Machine-learning estimates for possibly hypothetical materials:

According to an ML model of the study of a defect (r2SCAN, against HSE06's band edges), a N_O center in alpha-bismuth orthotantalate (remark: further charges may be stable) has a defect's formation energy in mid-gap, under the growth that favours it of 2.7 eV.
According to ML-r2SCAN with HSE06 band edges, Ba vacancy in BaH2 in Pnma (in the growth that favours it most) (remark: further charges may be stable) has a formation energy with Fermi level in mid gap of 3.5 eV.
At the ML model of the study of a defect (r2SCAN, against HSE06's band edges) level, a Mg_Bi center in triclinic Bi₂La₄O₉ in No. 1 (remark: further charges may be stable) shows a defect's formation energy in mid-gap, under the growth that favours it of 0.6 eV.
According to ML-r2SCAN+rVV10 with HSE06 band edges, S on Zn's site in Zn3S2Se in Pmn21 (in the growth that favours it most) (remark: further charges may be stable) has a formation energy with Fermi level in mid gap of 2.5 eV.
At the ML-r2SCAN with HSE06 band edges level, an Au_Pb center in orthorhombic lead(II) carbonate in No. 62 (growth conditions giving the lowest defect formation energy) (remark: further charges may be stable) shows a formation energy with Fermi level in mid gap of 1.3 eV.
At the ML-r2SCAN with HSE06 band edges level, a Cu_Zn center in tetragonal Ca₂N₂Zn in No. 139 (growth conditions giving the lowest defect formation energy) (remark: further charges may be stable) shows a formation energy with Fermi level in mid gap of 1.2 eV.
According to an ML model of the study of a defect (r2SCAN, against HSE06's band edges, with one trapped carrier's self-interaction removed), a Ga_Si center in trigonal ordered Ge₀.₅Si₀.₅O₂ in No. 152 (remark: further charges may be stable) has a defect's formation energy in mid-gap, under the growth that favours it of 1.2 eV.
At the ML-r2SCAN+rVV10 with HSE06 band edges level, a Va_O center in tetragonal KMo₂O₈Pr in No. 82 (growth conditions giving the lowest defect formation energy) (remark: further charges may be stable) shows a formation energy with Fermi level in mid gap of 0.4 eV.
At the ML-r2SCAN with HSE06 band edges level, a Va_Cd center in triclinic As₂Ba₂Cd in No. 1 (growth conditions giving the lowest defect formation energy) (remark: further charges may be stable) shows a formation energy with Fermi level in mid gap of 1.0 eV.
At the ML-r2SCAN with HSE06 band edges level, a N_O center in triclinic Ca₅Ge₃O₁₁ in No. 2 (growth conditions giving the lowest defect formation energy) (remark: further charges may be stable) shows a formation energy with Fermi level in mid gap of 2.0 eV.
At the ML-r2SCAN with HSE06 band edges level, O vacancy in LaScO3 in Pnma (in the growth that favours it most) (remark: further charges may be stable) shows a formation energy with Fermi level in mid gap of -0.9 eV.
According to an ML model of the study of a defect (r2SCAN, against HSE06's band edges), interstitial Al in YSc3O6 in P21/m (remark: further charges may be stable) has a defect's formation energy in mid-gap, under the growth that favours it of -2.0 eV.